Values estimated by a neural network for possibly hypothetical materials (not calculations).

ML-HSE06 run on ZnLa₂BaO₅ [I4/mcm, no. 140] finished: electronic polarizability = 17 Å³ per formula unit
ML-r2SCAN run on MgWO4 [P21/c] finished: electronic polarizability = 9 Å³ per formula unit
ML-HSE06 run on Ga2SnBi2CO7 [R-3m] finished: electronic polarizability = 26 Å³ per formula unit
ML-HSE06 run on ZrWO5 [C2/c] finished: electronic polarizability = 12 Å³ per formula unit
ML-HSE06 run on Mo₁₂Cu₂Zn₃O₃₈ [P6̄, no. 174] finished: electronic polarizability = 72 Å³ per formula unit
ML-r2SCAN run on Ba2TiO4 [Fd-3m] finished: electronic polarizability = 14 Å³ per formula unit
ML-HSE06 run on CuP₂F₁₂ [P1̄, no. 2] finished: electronic polarizability = 10 Å³ per formula unit
ML-HSE06 run on Cu₂Ba₃Rb₂Sb₂S₁₀ [C2/m, no. 12] finished: electronic polarizability = 69 Å³ per formula unit
ML-HSE06 run on GaSAs₂ [P6̄m2, no. 187] finished: electronic polarizability = 16 Å³ per formula unit
ML-r2SCAN and r2SCAN+rVV10 run on Mg2ZnGeW2S9 [P-1] finished: electronic polarizability = 47 Å³ per formula unit
ML-HSE06 run on Cu₂VO₅H [P3̄, no. 147] finished: electronic polarizability = 12 Å³ per formula unit
ML-r2SCAN run on Ca2(Se2O5)(SeO3) [P-1] finished: electronic polarizability = 20 Å³ per formula unit
ML-r2SCAN run on AlYBa₂O₅ [P2₁, no. 4] finished: electronic polarizability = 16 Å³ per formula unit
ML-HSE06 run on Tb2Ti2O5Se2 [I4/mmm] finished: electronic polarizability = 26 Å³ per formula unit
ML-r2SCAN run on BaTi5O11 [P21/c] finished: electronic polarizability = 29 Å³ per formula unit
ML-HSE06 run on K2NaAsO4 [P21/m] finished: electronic polarizability = 10 Å³ per formula unit